Estimated by a model fitted to DFT

According to ML-estimated r²SCAN+rVV10, Pm-3m Cu3Au(110) on I4/mmm In(101) has a separation work of 2.16 J/m².

According to ML-estimated r²SCAN+rVV10, the rock salt-structured SrO(110)–Sr(111) interface (remark: this method failed a lab check: a work of adhesion's change between two substrates) has an ideal work of separation (W_sep) of 1.12 J/m².

At the ML-estimated r²SCAN+rVV10 level, P-3m1 Sc2C(01-11) on R-3 BaSnF6(11-20) (remark: this method failed a lab check: work of separation) shows a separation work of 3.48 J/m².

At the ML-estimated r²SCAN+rVV10 level, the orthorhombic TlAgTe(001)/orthorhombic PbCl2(001) interface shows a separation work of 0.23 J/m².

At the ML-estimated r²SCAN+rVV10 level, the trigonal SiTe2(01-11)/cubic HfIr3(100) interface shows a separation work of 4.09 J/m².

At the ML-estimated r²SCAN+rVV10 level, the cubic Pb(110)/cubic TiN(100) interface shows a separation work of 0.79 J/m².

According to ML-estimated r²SCAN+rVV10, the cubic Ir(111)/cubic ScRh3(111) interface has a separation work of 5.35 J/m².

According to ML-estimated r²SCAN+rVV10, the cubic Al(100)/cubic YIr2(111) interface has a separation work of 3.94 J/m².

At the ML-estimated r²SCAN+rVV10 level, the hexagonal MoN(11-20)/rhombohedral CaPdF6(01-12) interface (remark: this method failed a lab check: work of separation) shows a separation work of 3.57 J/m².

According to ML-estimated r²SCAN+rVV10, the orthorhombic GdGaO3(001)/cubic BP(110) interface has a separation work of 2.22 J/m².

According to ML-estimated r²SCAN+rVV10, the cubic BaZrO3(100)/cubic MgAl2O4(100) interface has a separation work of 2.05 J/m².

According to ML-estimated r²SCAN+rVV10, the tetragonal NbP(103)/cubic BaS(100) interface (remark: this method failed a lab check: work of separation) has a separation work of 0.64 J/m².

At the ML-estimated r²SCAN+rVV10 level, the cubic ZnTe(100)/rhombohedral KSmS2(10-14) interface shows a separation work of 0.61 J/m².

At the ML-estimated r²SCAN+rVV10 level, the tetragonal NbRu(101)/tetragonal MoSi2(110) interface shows a separation work of 4.57 J/m².

At the ML-estimated r²SCAN+rVV10 level, the cubic VTc(110)/trigonal SiO2(10-10) interface (remark: this method failed a lab check: work of separation) shows a separation work of 3.15 J/m².

At the ML-estimated r²SCAN+rVV10 level, RuAl(110) on RhSi(001) (FeSi structure) (remark: this method has passed no lab check, and failed one on pairs that react) shows an ideal work of separation (W_sep) of 3.62 J/m².